Surrogate-model predictions

[ML-r2SCAN+rVV10] Sr3BiN(110) [Pm-3m]/RbTbS2(10-14) [R-3m] junction: separation work = 0.74 J/m^2
[ML-r2SCAN+rVV10] Ag(110) [Fm-3m]/TiRu(111) [Pm-3m] junction: separation work = 2.94 J/m^2
[ML-r2SCAN+rVV10] K(110)/NaCl(001) (remark: this method failed a lab check: a work of adhesion's change between two substrates): ideal work of separation (W_sep) = 0.23 J/m^2
[ML-r2SCAN+rVV10] CoSn2(110) [I4/mcm]/NaInSe2(01-12) [R-3m] junction (remark: this method failed a lab check: work of separation): separation work = 0.62 J/m^2
[ML-r2SCAN+rVV10] Cr5B3(112) [I4/mcm]/TiAl(101) [P4/mmm] junction: separation work = 4.66 J/m^2
[ML-r2SCAN+rVV10] Fm-3m Cu(111) on R-3m RbLuS2(0001) (remark: this method failed a lab check: work of separation): separation work = 0.41 J/m^2
[ML-r2SCAN+rVV10] Fm-3m DyH2(111) on P41212 SiO2(101) (remark: this method failed a lab check: work of separation): separation work = 2.45 J/m^2
[ML-r2SCAN+rVV10] P42/mnm CrO2(101) on P-31m Ta2N(0001): separation work = 4.37 J/m^2
[ML-r2SCAN+rVV10] MgAu(100) [Pm-3m]/Ca3GeO(121) [Imma] junction (remark: this method failed a lab check: work of separation): separation work = 1.64 J/m^2
[ML-r2SCAN+rVV10] Ni3B(010) [Pnma]/LaBO3(100) [Pnma] junction (remark: this method failed a lab check: work of separation): separation work = 1.73 J/m^2
[ML-r2SCAN+rVV10] YSi2(10-10) [P6/mmm]/RuGa2(001) [Fddd] junction (remark: this method failed a lab check: work of separation): separation work = 2.5 J/m^2
[ML-r2SCAN+rVV10] Cmcm ScGe2(021) on Pm-3m TbMg(100): separation work = 2.71 J/m^2
[ML-r2SCAN+rVV10] Ni3Si(111) [Pm-3m]/KPrO2(10-14) [R-3m] junction (remark: this method failed a lab check: work of separation): separation work = 0.99 J/m^2
[ML-r2SCAN+rVV10] Fm-3m TiN(100) on P63/mmc C(0001): separation work = 0.57 J/m^2
[ML-r2SCAN+rVV10] Pm-3m YAg(111) on P6/mmm SrAg5(0001): separation work = 2.07 J/m^2
[ML-r2SCAN+rVV10] TiN(001)/TaN-terminated ε-TaN-structured TaN(11−21) (remark: this method has passed no lab check, and failed one on pairs that react): ideal work of separation (W_sep) = 2.49 J/m^2